Crystal & Space group & Method & Surface formation energy [J/m²] \\
\hline
(321) tetragonal Ta$_{5}$AlB$_{2}$ surface & I4/mcm, No. 140 & ML-r2SCAN & 3.14 \\